Compound & Space group & Case & Theory & Result \\
\hline
bismuth scandium oxide (BiScO$_{3}$) & R$\bar{3}$c, No. 167 & - & ML-r2SCAN+U shifted to the HSE06 gap & ordinary index n$_{o}$ at 589 nm (E ⊥ c) 2.44 \\
Lu3Ru2Ga9 & P31m & - & ML-DFT (PBEsol) & average volume per atom 17.0 Å^3/atom \\
yttrium palladium gallium germanide (Y$_{2}$Pd$_{4}$Ga$_{3}$Ge) & P$\bar{4}$m2, No. 115 & - & ML-r2SCAN meta-GGA & lowest plasmon energy ħω_pl 13.6 eV \\
cesium tungsten fluoride (Cs$_{2}$WF$_{7}$) & Pnma, No. 62 & - & ML-r2SCAN+U+rVV10 & ω$_{max}$ 662 1/cm \\
NaAsF$_{6}$ & Fm$\bar{3}$m, No. 225 & (100) surface & ML-r2SCAN meta-GGA & estimated forbidden gap width at the crystal surface 6.34 eV \\
NaBaB$_{9}$O$_{15}$ & R3c, No. 161 & - & ML-r2SCAN meta-GGA & lattice contribution to the permittivity ε$_{latt}$ 2.50 \\
lithium strontium fluoride (Li$_{3}$Sr$_{2}$F$_{7}$) & I4/mmm, No. 139 & - & ML-r2SCAN meta-GGA & effective mass of electrons in the (001) plane 0.63 m_e \\
Sr2ScV3O11 & P21/c & - & ML-r2SCAN shifted to the HSE06 gap & Abbe number V$_{d}$ 26.7 \\
intermetallic Ni$_{8}$Ir$_{15}$Au$_{4}$ & C2/m, No. 12 & - & ML-r2SCAN meta-GGA & maximum local magnetic moment 0.86 μ_B \\
KScP$_{2}$S$_{6}$ & Pmn2$_{1}$, No. 31 & - & ML-r2SCAN and r2SCAN+rVV10 & highest longitudinal-optic (LO) polar mode frequency 651 1/cm \\
Zn$_{4}$ReSi$_{3}$N$_{9}$ & R$\bar{3}$m, No. 166 & - & ML-r2SCAN meta-GGA & effective mass of electrons in the (001) plane 0.98 m_e \\
rubidium manganese telluride (Rb$_{3}$MnTe$_{3}$) & P2$_{1}$/c, No. 14 & - & ML-r2SCAN+U & maximum local magnetic moment 4.1 μ_B \\
Li$_{2}$Np$_{7}$Cr$_{8}$Fe$_{2}$F$_{52}$ & C2/m, No. 12 & - & ML-r2SCAN meta-GGA & ferromagnetic stabilization energy relative to the lowest competing magnetic order -7 meV per magnetic atom \\
Ba6Zn5In4Sb4Te5P28 & P-1 & - & ML-r2SCAN+rVV10 & cohesive energy 3.53 eV/atom \\
ZrMnNiSi2 & I-4m2 & - & ML-r2SCAN meta-GGA & lowest plasmon energy ħω_pl 18.5 eV \\
Hf$_{5}$Ge$_{3}$O & P6$_{3}$/mcm, No. 193 & - & ML-r2SCAN meta-GGA & cohesive energy 6.41 eV/atom \\